Surrogate-model predictions

ML-estimated HSE06 predicts that the Ga-As pair (Ga_Hf–As_O) in hafnium zirconate [Pc, #7] (ordered arrangement of the alloy atoms) has an association energy for neutral pair from neutral constituents (energy released on pairing) of 3.07 eV.
ML-estimated HSE06 predicts that the In-F pair (In_Ga–F_As) in zinc-blende gallium monoarsenide [F-43m, #216] has an association energy for F_As (q = 0) + In_Ga (q = 0) ⇌ (F_As–In_Ga) (q = 0) (energy released on pairing) of 0.62 eV.
estimated HSE06 gives C on O's site next to Fe on Ga's site in beta-Ga2O3 [C2/m] an association energy for C_O (q = -1) + Fe_Ga (q = 0) ⇌ (C_O–Fe_Ga) (q = -1) (energy released on pairing) of 0.12 eV.
surrogate HSE06 gives the F-Ag pair (F_N–Ag_Ga) in wurtzite gallium mononitride [P6_3mc, #186] an association energy for Ag_Ga (q = -2) + F_N (q = +2) ⇌ (Ag_Ga–F_N) (q = 0) (energy released on pairing) of 2.86 eV.
estimated HSE06 gives Se on O's site next to interstitial C in rutile GeO2 [P42/mnm] an association energy for Fermi level at the conduction band minimum (energy released on pairing) of 0.35 eV.
ML-HSE06 gives the C-Te pair (C_i–Te_Ge) in diamond-cubic germanium [Fd-3m, #227] an association energy for Te_Ge (q = +2) + C_i (q = -1) ⇌ (Te_Ge–C_i) (q = +1) (energy released on pairing) of 0.93 eV.
surrogate HSE06 gives the Y-Fe pair (Y_Zn–Fe_Zn) in wurtzite zinc monoxide an association energy for Fermi level at the conduction band minimum (energy released on pairing) of 0.16 eV.
surrogate HSE06 gives P on Si's site next to interstitial Fe in diamond cubic Si [Fd-3m] an association energy for P_Si (q = +1) + Fe_i (q = +1) ⇌ (P_Si–Fe_i) (q = +2) (energy released on pairing) of -0.47 eV.
ML-predicted HSE06 predicts that Al on B's site next to interstitial Li in BN [F-43m] has an association energy for Al_B (q = 0) + Li_i (q = +1) ⇌ (Al_B–Li_i) (q = +1) (energy released on pairing) of 0.2 eV.
ML-predicted HSE06 predicts that the Nb-Fe pair (Nb_Zr–Fe_Si) in zircon-type ZrSiO4 has an association energy for Fe_Si (q = -1) + Nb_Zr (q = 0) ⇌ (Fe_Si–Nb_Zr) (q = -1) (energy released on pairing) of 0.39 eV.
ML-HSE06 gives the Bi-B pair (Bi_C–B_Si) in 4H-carborundum [P6_3mc, #186] an association energy for Fermi level in the middle of the gap (energy released on pairing) of 2.07 eV.
estimated HSE06 predicts that the H-Fe pair (H_i–Fe_i) in cubic yttrium sesquioxide [Ia-3, #206] has an association energy for Fe_i (q = +1) + H_i (q = +1) ⇌ (Fe_i–H_i) (q = +2) (energy released on pairing) of -0.21 eV.
ML-estimated HSE06 gives the F-Se pair (F_i–Se_S) in 2H-moly disulfide [P6_3/mmc, #194] an association energy for Se_S (q = 0) + F_i (q = -1) ⇌ (Se_S–F_i) (q = -1) (energy released on pairing) of -0.03 eV.
ML-HSE06 gives the Sc-Sc pair (Sc_Al–Sc_Al) in alpha-aluminum(III) oxide an association energy for Fermi level in the middle of the gap (energy released on pairing) of 0.12 eV.
estimated HSE06 gives the W-N pair (W_Zr–N_O) in monoclinic zirconium(IV) oxide [P2_1/c, #14] an association energy for Fermi level at the host's own trapped hole's level (energy released on pairing) of -1.51 eV.
ML-predicted HSE06 gives the Mg-Br pair (Mg_Si–Br_O) in low quartz (silicon(IV) oxide) an association energy for Br_O (q = +1) + Mg_Si (q = -1) ⇌ (Br_O–Mg_Si) (q = 0) (energy released on pairing) of 2.98 eV.
estimated HSE06 gives interstitial vanadium neighboring substitutional Mg on the Sn site in romarchite (tin(II) oxide) an association energy for Fermi level in the middle of the gap (energy released on pairing) of 1.99 eV.
ML-HSE06 predicts that the W-Te pair (W_Sr–Te_O) in antiferrodistortive strontium titanium trioxide has an association energy for Te_O (q = 0) + W_Sr (q = +2) ⇌ (Te_O–W_Sr) (q = +2) (energy released on pairing) of 0.5 eV.
ML-HSE06 gives the Co-Ba pair (Co_i–Ba_Hf) in monoclinic hafnium(IV) oxide an association energy for Ba_Hf (q = -2) + Co_i (q = -1) ⇌ (Ba_Hf–Co_i) (q = -3) (energy released on pairing) of 0.15 eV.
ML-predicted HSE06 gives the F-B pair (F_i–B_Ga) in CuAu-I ordered GaInAs2 (ordered arrangement of the alloy atoms) an association energy for B_Ga (q = 0) + F_i (q = +1) ⇌ (B_Ga–F_i) (q = +1) (energy released on pairing) of 0.28 eV.
ML-estimated HSE06 gives the Si-N pair (Si_Cu–N_O) in cuprite (red copper oxide) an association energy for N_O (q = -1) + Si_Cu (q = +1) ⇌ (N_O–Si_Cu) (q = 0) (energy released on pairing) of 1.15 eV.
estimated HSE06 gives the N-Mo pair (N_O–Mo_Ce) in ceria (ceric oxide) [Fm-3m, #225] an association energy for neutral pair from neutral constituents (energy released on pairing) of 1.9 eV.
estimated HSE06 predicts that Si on O's site next to interstitial Li in rutile TiO2 [P42/mnm] has an association energy for neutral pair from neutral constituents (energy released on pairing) of 0.83 eV.
ML-HSE06 gives the Te-Ga pair (Te_N–Ga_Al) in wurtzite aluminium nitride [P6_3mc, #186] an association energy for Ga_Al (q = 0) + Te_N (q = +1) ⇌ (Ga_Al–Te_N) (q = +1) (energy released on pairing) of 0.2 eV.
ML-predicted HSE06 predicts that the Sr-Mn pair (Sr_In–Mn_In) in zinc-blende indium monophosphide [F-43m, #216] has an association energy for neutral pair from neutral constituents (energy released on pairing) of 0.74 eV.
ML-estimated HSE06 gives a vacancy of Zn next to interstitial Co in zinc-blende ZnS [F-43m] an association energy for Fermi level at the valence band maximum (energy released on pairing) of 1.08 eV.
estimated HSE06 predicts that interstitial vanadium (V, which isn't a vacancy) next to interstitial vanadium (V, which isn't a vacancy) in beta-Si3N4 [P63/m] has an association energy for vanadium_i (q = 0) + vanadium_i (q = 0) ⇌ (vanadium_i–vanadium_i) (q = 0) (energy released on pairing) of 1.83 eV.